According to ML-r²SCAN+rVV10, a (100) slab of triclinic K$_2$PbSnIBrCl$_4$ [P$\bar{1}$, #2] has a γ$_{surf}$ of 0.20 J/m².